About these data: all values are estimated by a machine-learned model of the named method and are neither calculated nor measured. Some random noise has been added.

At the surrogate r2SCAN level, the bulk-to-interface segregation energy for Mg at a site normally held by Si at the junction of V3Ge (relaxed from COD 1538974) and Si(110) (remark: an idealized interface) is -3.0 eV.
Next is the 1NN complex of the Nb_La substitutional defect with the Mo-on-La substitution in hexagonal La2O3, where surrogate HSE06 puts the association energy (energy released on pairing, with all species neutral) at 0.1 eV.
The value we adopt for the surrogate r2SCAN segregation energy per atom (most stable interface position minus a position inside the semiconductor) of a single Ni interstitial sitting between the Y2Au film and the Si(001) surface (remark: an idealized interface) is -1.5 eV.
With surrogate HSE06, the pairwise binding energy for Re on the Ge sublattice in the first coordination shell of Mg substituting for Ge in Ge (remark: all defects neutral) is 1.3 eV.
